compound, symmetry, functional, remark, highest zone-center phonon [cm⁻¹]
orthorhombic RaCa₂V₂O₈, P2₁2₁2₁, ML-DFT (r2SCAN), without LO-TO splitting, 903
triclinic BaInRhO₄, P-1, ML-DFT (r2SCAN), without LO-TO splitting, 598
monoclinic Li₂Zn₆I₁₅BrCl₄, C2/c, ML-DFT (r2SCAN), without LO-TO splitting, 314
rhombohedral Sr₂CaTeO₆, R-3, ML-DFT (r2SCAN), without LO-TO splitting, 751
Ba7CaPt2O12, R32, ML-DFT (r2SCAN), without LO-TO splitting, 556
trigonal MgSbVO₆, P-31c, ML-r2SCAN+U, without LO-TO splitting, 740
rhombohedral NiCF₆, R-3, ML-r2SCAN+U, without LO-TO splitting, 1092
tetragonal PbSm₂O₄, I-42d, ML-hybrid DFT (HSE06), without LO-TO splitting, 540
CaY2O4, Fd-3m, ML-DFT (r2SCAN), without LO-TO splitting, 564
cubic SrYAuBi, F-43m, ML-r2SCAN+rVV10, without LO-TO splitting, 125
monoclinic Lu₂CuAl₄O₁₀, P2₁/c, ML-DFT (r2SCAN), without LO-TO splitting, 849
triclinic TiNi₇O₁₂, P1, ML-r2SCAN+U, without LO-TO splitting, 688
tetragonal ZnFe(CN)₄, P4₂/mcm, ML-DFT (r2SCAN), without LO-TO splitting, 2273
orthorhombic lead bismuth niobate (PbBi₂Nb₂O₉), Cmc2₁, ML-DFT (r2SCAN), without LO-TO splitting, 880
hexagonal RuOF₃, P-62c, ML-r2SCAN+U+rVV10, without LO-TO splitting, 896
cubic Ba₂CuScO₆, Fm-3m, ML-r2SCAN+U, without LO-TO splitting, 649
Mo3As2CO11, P63/m, ML-r2SCAN+rVV10, without LO-TO splitting, 1364
monoclinic CaMgBi₂Rh₂O₈, P2₁/c, ML-DFT (r2SCAN), without LO-TO splitting, 626
tetragonal Y₅Al₆In₁₀SnRu₂, I4/mcm, ML-DFT (r2SCAN), without LO-TO splitting, 324
rhombohedral Ca₄MnF₁₀, R-3m, ML-r2SCAN+U, without LO-TO splitting, 422
monoclinic Rb₃NbF₈, C2/c, ML-DFT (r2SCAN), without LO-TO splitting, 626
NaTaO3, R-3, ML-DFT (r2SCAN), without LO-TO splitting, 786
tetragonal Mg₁₄ZnNiO₁₆, P4/mmm, ML-r2SCAN+U, without LO-TO splitting, 623
rhombohedral Nb₄FeSi, R3m, ML-DFT (r2SCAN), without LO-TO splitting, 361
tetragonal NiW₂O₆, P4₂/mnm, ML-DFT (r2SCAN), without LO-TO splitting, 870
triclinic PuTi₄VFe₂O₁₆, P1, ML-r2SCAN+U, without LO-TO splitting, 859
triclinic ZnRhSeF₅, P1, ML-r2SCAN+U, without LO-TO splitting, 579
tetragonal Ba₂Cu₂ZnO₂S₂, I4/mmm, ML-DFT (r2SCAN), without LO-TO splitting, 464
NZP-type CaHf₄(PO₄)₆, -, ML-DFT (r2SCAN), without LO-TO splitting, 1243
orthorhombic Cu₂MgSiSe₂S₂, Pmn2₁, ML-DFT (r2SCAN), without LO-TO splitting, 480
orthorhombic CaZnTi₂N₄, Cmcm, ML-DFT (r2SCAN), without LO-TO splitting, 781
tetragonal Sr₂BiIrO₆, I4₁, ML-DFT (r2SCAN), without LO-TO splitting, 676